- RbPaNbVO8 (P-1): ML-r2SCAN+SOC conduction band spin splitting parameter αc 0.000 eV Å
- Ba2RhAs (Amm2): ML-r2SCAN+rVV10 Pugh's ratio B/G 2.8